Surrogate-model predictions

Compound	Symmetry	Case	Method	Pair binding energy (EF at the CBM, isolated defects minus complex) [eV]
monoclinic ZrO2	P21/c	As on O's site next to F on O's site	ML-predicted hybrid DFT (HSE06)	0.39